compound & space group & case & method & remark & result \\
\hline
Ta58B29Ni13 amorphous alloy & - & - & ML-r2SCAN & a learned potential made the glass; the modulus is about 15% above a fully relaxed glass's & Young modulus 218 GPa \\
trigonal SnSe2(0001)/tetragonal Cu2CdGeSe4(001) & - & - & ML-r2SCAN+rVV10 & this method failed a lab check & ideal work of separation (W_sep) 0.39 J/m² \\
Na2LuSbS4 & Imma, #74 & - & ML-r2SCAN+rVV10 & - & shear modulus of elasticity 34.5 GPa \\
Ti2VAgSn2C (10-2) & Pm, #6 & - & an ML model of the study of adsorption in HSE06+D4 (starting from r2SCAN's structures) & - & E_ads of CO (HSE06+D4) -1.91 eV \\
bilayer FeI2 & - & - & ML-r2SCAN+rVV10 & this method failed a lab check & work of adhesion (W_ad) 0.216 J/m² \\
NbS3 & P-1 & C on S's site & ML-HSE06 & further charges may be stable & E(1−/0) - E_VBM 1.04 eV \\
MgS & Fm-3m & Ba on S's site, in the growth that favours it most & ML-r2SCAN with HSE06 band edges & further charges may be stable & formation energy (E_F = E_g/2) 4.47 eV \\
Na2Li4Hg3Cl12 & R3, #146 & - & ML-r2SCAN & - & bulk modulus K 19.0 GPa \\